Values estimated by a neural network for possibly hypothetical materials (not first-principles results)

We ran ML-r²SCAN on Sr₂C₃O₈ [R3̄m, No. 166] (at 300 K) and found that its cutoff frequency for 90% of the phonon heat transport is 156 1/cm. We ran ML-r²SCAN on Fe₂AlGe₃ [P4mm, No. 99] and found that its ε_1 at 633 nm is 14. We ran ML-r²SCAN on HfCo₆Al₅ [Cmmm, No. 65] and found that its max. plasma freq. is 4.4 eV. When R3̄m TlBiS₂(011̄2) on top of P6₃mc CdSe(101̄0) is calculated with ML-r2SCAN+rVV10, the shortest interatomic distance across the interface is 2.6 Å.